Machine-learning estimates, not calculations

When Ia-3 In2O3(100)/Fm-3m SnTe(100) is calculated with surrogate r2SCAN+rVV10, the work of interfacial separation is 1.5 J m-2.